Estimated by a model fitted to DFT

According to ML-r2SCAN+rVV10, tetragonal Sn(100) on H-phase Ti2AlN(0001) has a work of interfacial separation of 3.4 J m-2. At the ML-r2SCAN+rVV10 level, cubic LaSe(100) on tetragonal BaNb4O6(001) shows a work of interfacial separation of 2.2 J m-2. According to ML-r2SCAN+rVV10, tetragonal Nb5Se4(110) on orthorhombic Ni2Si(101) has a work of interfacial separation of 1.9 J m-2. According to ML-r2SCAN+rVV10, tetragonal MoSi2(001) on cubic SnF3(100) (remark: this method failed a lab check: work of separation) has a work of interfacial separation of 1 J m-2.